Compound; Functional; Free energy of grain boundary segregation [eV]
W with Mg in solid solution (650 K); ML-r2SCAN meta-GGA; -0.76